Calculated results with some random noise added

At the approximate HSE06 level, S on the O sublattice paired with a vacancy on the Hf sublattice at nearest-neighbour distance in monoclinic HfO2 (P21/c) (remark: the host may rearrange around S_O–v_Hf(+4); S_O–v_Hf(0) can rearrange into a lower defect; S_O–v_Hf can rearrange into a lower defect) shows a transition level above valence band (+4/0) of 2.29 eV.